Rough figures, taken from calculations and perturbed at random

At the approximate HSE06 level, antimony at a tin site paired with a tin vacancy in rutile SnO2 (remark: the host may rearrange around Sb_Sn–v_Sn(0); Sb_Sn–v_Sn can rearrange into a lower defect) shows a CBM-referenced depth of ε(0/-2) of 0.48 eV.
According to approximate HSE06, substitutional strontium on the hafnium sublattice next to interstitial lithium in m-HfO2 (remark: at or just beyond a band edge in HSE06) has a transition level for -1/-2 relative to the VBM of 6.01 eV.
According to approximate HSE06, the first-neighbour pair formed by a vacancy on the O sublattice and the Al monovacancy in α-Al2O3 (remark: the host may rearrange around v_Al–v_O(-3); v_Al can rearrange into a lower defect) has a binding energy (positive if they attract) (v_Al(-3) + v_O(0) → v_Al–v_O(-3)) of 0.05 eV.